# Properties predicted by machine learning for materials that may not exist (not first-principles results)

[an ML model of a dielectric-dependent hybrid + spin-orbit coupling] SrZrO3/SrSnO3 interface, coherently strained to (001)-oriented Ba0.5Sr0.5HfO3 (remark: this method failed a lab check): electron barrier from SrZrO3 into SrSnO3 = -2.02 eV
[ML-DFT-r2SCAN] Mg6CoSn (I4/mmm, #139): formation energy from the elements = 0.01 eV/atom
[ML-DFT-r2SCAN] TiFe4Co8Ga3 (Pm-3m, #221): bulk modulus B = 197 GPa
[ML-DFT-r2SCAN] amorphous Al0.57Si0.43O0.894N0.548 (remark: a learned potential made the glass): estimated E_g (with band tails) = 3.34 eV
[ML-DFT-r2SCAN] Ca7TaNbN8 (Cmc21, #36), neutral vacant nitrogen site (Vac_{N}), N-rich chemical potentials: E_form = 3.59 eV
[ML-DFT-r2SCAN] TiTa3C2As2 (P3m1): estimated band gap = 0.00 eV
[ML-DFT-r2SCAN] interface between ErPt3 and 4H-SiC(0001): energy per unit interface area = 1.13 J m⁻²
[ML-DFT-r2SCAN] LiP7Cu16 (P6/mmm, #191): modulus of rigidity = 31.9 GPa
[an ML model of a dielectric-dependent hybrid + spin-orbit coupling] Bi0.5Y0.5InO3/KSb0.5Ta0.5O3 interface, coherently strained to (001)-oriented SrTiO3 (remark: this method failed a lab check): electron barrier from Y0.5Bi0.5InO3 into KTa0.5Sb0.5O3 = -0.14 eV
[ML-DFT-r2SCAN] largely disordered Al3Cu gate on amorphous SiO2 (remark: a learned potential made the glass; this method failed a lab check): effective work function of the metal on the dielectric = 3.85 eV
[ML-r2SCAN+rVV10] MgGa2Se4 (magnesium gallium selenide) (I41/a, #88), T/K = 300: κ_lat without phonon-isotope scattering = 4.8 W m-1 K-1
[ML-DFT-HSE06] SrZnTeSe (R3m, #160): estimated band gap = 2.06 eV
[ML-r2SCAN with HSE06 band edges] HfV(PO4)3 (R3c, #161), phosphorus on the hafnium site (P_{Hf}) (remark: further charges may be stable): (0/-) level relative to the valence band maximum = 2.76 eV
[ML-DFT-r2SCAN] interface between TiPdGe and InAlP2(001): energy per unit interface area = 0.49 J m⁻²
[ML-r2SCAN+rVV10 with HSE06 band edges] BaWO4(112) with a Se(10-10) overlayer: hole barrier from Se into BaWO4 = 2.62 eV
[ML-HSE06 + spin-orbit coupling] ZnTe0.625S0.375/Al0.625In0.375P interface, coherently strained to (001)-oriented GaAs (remark: this method failed a lab check): electron barrier from ZnS0.375Te0.625 into In0.375Al0.625P = -0.29 eV
[ML-DFT-r2SCAN] K2PbRh3MnFe5O15 (Pmmn, #59): modulus of rigidity = 51 GPa
[ML-r2SCAN+rVV10 with HSE06 band edges] ZnSnSb2(110) with a MgGeAs2(001) overlayer: hole barrier from MgGeAs2 into ZnSnSb2 = -0.63 eV
[ML-DFT-r2SCAN] BaSm2ZnO5 (Pnma) (remark: 4f levels left out): estimated band gap = 3.47 eV
[ML-DFT-r2SCAN] Co10Ni3Ir5 (Amm2): formation energy from the elements = 0.03 eV/atom
[ML-DFT-r2SCAN] MnAs2Se6 (C2/c): m_h* = 1.59 m_e
[ML-DFT-HSE06] Zn4Ni4IO14 (Imma, #74): estimated band gap = 0.13 eV
[ML-DFT-r2SCAN] amorphous Si0.59Zr0.41O1.556N0.296 (remark: a learned potential made the glass): ε(0) = 10.5
[ML-DFT-r2SCAN] amorphous Si0.54Al0.46O1.59N0.12 (remark: a learned potential made the glass): ε(0) = 5.92